Properties predicted by machine learning for materials that may not exist

ML-r²SCAN+rVV10 gives Sn(100) on ZnO(10−10) (wurtzite structure) (remark: this method failed a lab check) an interface separation energy of 0.94 J/m².

ML-r²SCAN+rVV10 predicts that In (101) on top of YVO4 (100) (remark: this method failed a lab check) has an interface separation energy of 0.47 J/m².

ML-r²SCAN+rVV10 predicts that Cr (110) on top of Bi2O3 (010) (remark: this method failed a lab check) has an interface separation energy of 2.05 J/m².

ML-r²SCAN+rVV10 predicts that Tl (0001) on top of Sc2O3 (110) (remark: this method failed a lab check) has an interface separation energy of 0.60 J/m².

ML-r²SCAN+rVV10 predicts that Ti (0001) on top of anatase-type TiO2 (101) (remark: this method failed a lab check) has an interface separation energy of 2.99 J/m².

ML-r²SCAN+rVV10 predicts that Pd (111) on top of polar orthorhombic hafnia-type HfO2 (210) (remark: this method failed a lab check) has an interface separation energy of 1.47 J/m².

ML-r²SCAN+rVV10 predicts that Cu (001) on top of Mo-terminated Mo2B (001) (remark: this method failed a lab check) has an interface separation energy of 4.14 J/m².

ML-r²SCAN+rVV10 predicts that Bi (0001) on top of corundum-type In2O3 (01−12) (remark: this method failed a lab check) has an interface separation energy of 0.70 J/m².

ML-r²SCAN+rVV10 predicts that CuAu(101) on VB(101) (CrB structure) (remark: this method failed a lab check) has an interface separation energy of 3.10 J/m².

ML-r²SCAN+rVV10 gives Y (0001) on top of RuB2 (110) (remark: this method failed a lab check) an interface separation energy of 4.06 J/m².

ML-r²SCAN+rVV10 predicts that Zn (0001) on top of ReO3 (110) (remark: this method failed a lab check) has an interface separation energy of 0.59 J/m².

ML-r²SCAN+rVV10 gives Ir (001) on top of TiSi-terminated Ti5Si3 (10−11) (remark: this method failed a lab check) an interface separation energy of 5.51 J/m².

ML-r²SCAN+rVV10 gives W (110) on top of Ta2O5 (110) (remark: this method failed a lab check) an interface separation energy of 1.66 J/m².

ML-r²SCAN+rVV10 predicts that K (110) on top of Si-terminated W5Si3 (110) (remark: this method failed a lab check) has an interface separation energy of 1.15 J/m².

ML-r²SCAN+rVV10 predicts that CuZn (110) on top of KCl (001) (remark: this method failed a lab check) has an interface separation energy of 0.29 J/m².

ML-r²SCAN+rVV10 gives Rh(001) on BaO(001) (rock salt structure) (remark: this method failed a lab check) an interface separation energy of 1.28 J/m².

ML-r²SCAN+rVV10 gives Hf (0001) on top of MoO2 (100) (remark: this method failed a lab check) an interface separation energy of 3.84 J/m².

ML-r²SCAN+rVV10 predicts that W (110) on top of Ta3N5 (011) (remark: this method failed a lab check) has an interface separation energy of 2.61 J/m².

ML-r²SCAN+rVV10 gives Pb (001) on top of Al-terminated AlB2 (10−14) (remark: this method failed a lab check) an interface separation energy of 1.09 J/m².

ML-r²SCAN+rVV10 predicts that CoAl(110) on SiO2(110) (rutile structure) (remark: this method failed a lab check) has an interface separation energy of 1.11 J/m².

ML-r²SCAN+rVV10 predicts that K (110) on top of Sn-terminated CaSnO3 (010) (remark: this method failed a lab check) has an interface separation energy of 1.32 J/m².

ML-r²SCAN+rVV10 gives Ru (0001) on top of BaO (001) (remark: this method failed a lab check) an interface separation energy of 0.96 J/m².

ML-r²SCAN+rVV10 gives In (101) on top of Pd2Si (10−11) (remark: this method failed a lab check) an interface separation energy of 1.91 J/m².

ML-r²SCAN+rVV10 predicts that Tl(0001) on Si-ended W5Si3(110) (W5Si3 structure) (remark: this method failed a lab check) has an interface separation energy of 1.20 J/m².

ML-r²SCAN+rVV10 predicts that Pb (001) on top of SnO2 (101) (remark: this method failed a lab check) has an interface separation energy of 1.05 J/m².

ML-r²SCAN+rVV10 gives Cd(0001) on ThO2(110) (fluorite structure) (remark: this method failed a lab check) an interface separation energy of 0.79 J/m².

ML-r²SCAN+rVV10 gives Al3Sc (111) on top of tetragonal zirconia-type ZrO2 (001) (remark: this method failed a lab check) an interface separation energy of 1.39 J/m².

ML-r²SCAN+rVV10 predicts that TiN (001) on top of baddeleyite-type HfO2 (111) (remark: this method failed a lab check) has an interface separation energy of 1.09 J/m².

ML-r²SCAN+rVV10 gives AgMg (110) on top of ZrSi2 (001) (remark: this method failed a lab check) an interface separation energy of 1.91 J/m².

ML-r²SCAN+rVV10 predicts that K (110) on top of CaTiO3 (100) (remark: this method failed a lab check) has an interface separation energy of 0.73 J/m².

ML-r²SCAN+rVV10 gives Au(111) on NbB(010) (CrB structure) (remark: this method failed a lab check) an interface separation energy of 3.63 J/m².

ML-r²SCAN+rVV10 gives Co (0001) on top of Ta2O5 (100) (remark: this method failed a lab check) an interface separation energy of 1.18 J/m².